Surrogate-model predictions

1. o-HfO$_2$ (Pca2$_1$), substitutional tantalum on the hafnium site neighboring a lithium interstitial defect: surrogate HSE06 hybrid DFT binding energy for Fermi level at the conduction band minimum (> 0 is attractive) 0.33 eV
2. C (Fd-3m), B on C's site next to interstitial Na: ML-estimated HSE06 hybrid DFT binding energy for (B$_\text{C}$–Na$_\text{i}$)$^{0}$ from B$_\text{C}^{-}$ + Na$_\text{i}^{+}$ (> 0 is attractive) 1.25 eV